Surrogate-model predictions

Compound & System & Theory & Migration barrier [eV] \\
\hline
rutile germanium dioxide & germanium-vacancy-assisted migration of germanium-site gallium, q=-5 & estimated DFT (r2SCAN) & 2.5 \\